N₃Sn (space group Pmm2) by ML-r2SCAN → width of hyperbolic range 0.759 eV
TaIrTi₄ (space group C2/m) by ML-r2SCAN → width of hyperbolic range 0.000 eV
GaRu (space group P4/nmm) by ML-r2SCAN → width of hyperbolic range 0.001 eV
AuZn₃CaSr (space group Cm) by ML-r2SCAN → width of hyperbolic range 0.000 eV
Ba12In3Cu2Pd6Ru (space group Cmmm) by ML-r2SCAN → width of hyperbolic range 0.000 eV
Rh5Au12Al2 (space group Immm) by ML-r2SCAN → width of hyperbolic range 0.000 eV
GaZnCuRu (space group Pmmm) by ML-r2SCAN → width of hyperbolic range 0.000 eV
Rh₂Sc₃ (space group Pnma) by ML-r2SCAN → width of hyperbolic range 0.000 eV
Rh₂Ag₆Ba (space group P4/mmm) by ML-r2SCAN → width of hyperbolic range 0.000 eV
Ca2PdPt3Sn4 (space group P-4m2) by ML-r2SCAN → width of hyperbolic range 0.000 eV
YSc3Mg12 (space group P4/mmm) by ML-r2SCAN → width of hyperbolic range 0.000 eV
GaIn₄Fe₅ (space group P4/mmm) by ML-r2SCAN → width of hyperbolic range 0.000 eV
Co₅TaZr₄ (space group P4/mmm) by ML-r2SCAN → width of hyperbolic range 0.000 eV
Ti9Zn3Ga2Cu2Rh2 (space group P2/m) by ML-r2SCAN → width of hyperbolic range 0.000 eV
Pt₃Ru₃Nb₂ (space group Pmmm) by ML-r2SCAN → width of hyperbolic range 0.000 eV
Ru₃Tm (space group R3̄m) by ML-r2SCAN → width of hyperbolic range 0.000 eV
Pt₄Ni₃Cr₂ (space group C2/m) by ML-r2SCAN → width of hyperbolic range 0.000 eV
In₄Au₂ZrHf (space group Pm) by ML-r2SCAN → width of hyperbolic range 0.000 eV
Hf4InSnN (space group Cmm2) by ML-r2SCAN → width of hyperbolic range 0.000 eV
Mg2FePt (space group P4/mmm) by ML-r2SCAN → width of hyperbolic range 0.000 eV
Pt₂RhRuLa₈ (space group P3̄m1) by ML-r2SCAN → width of hyperbolic range 0.000 eV
Hf2ZrIr3 (space group P4/mmm) by ML-r2SCAN → width of hyperbolic range 0.000 eV
CoMnS2 (space group R-3m) by ML-r2SCAN → width of hyperbolic range 0.000 eV
CrMoV₂ (space group P4/mmm) by ML-r2SCAN → width of hyperbolic range 0.000 eV
Sc5Sr4Ag (space group P4/mmm) by ML-r2SCAN → width of hyperbolic range 0.000 eV
YIr4Sb2 (space group P42/mnm) by ML-r2SCAN → width of hyperbolic range 0.000 eV
GaPdPt₂Ba (space group P4/nmm) by ML-r2SCAN → width of hyperbolic range 0.000 eV
Sr₄Sb₂P₆Pt₇Au (space group P4̄) by ML-r2SCAN → width of hyperbolic range 0.000 eV
MoV₂Hf (space group P4/mmm) by ML-r2SCAN → width of hyperbolic range 0.000 eV
AlU₂ScSe₂ (space group Cm) by ML-r2SCAN → width of hyperbolic range 0.000 eV
In₃AgLa₂ (space group P3m1) by ML-r2SCAN → width of hyperbolic range 0.000 eV
Al₆AuDy₂Si₄ (space group R3̄m) by ML-r2SCAN → width of hyperbolic range 0.356 eV